Approximate values from a learned model for possibly hypothetical materials (not simulated directly).

ML-r2SCAN run on Al₅Fe₇Sc [No. 44] finished: absorption of a small sphere in water (400 to 700 nm) = 16.4 μm²/μm³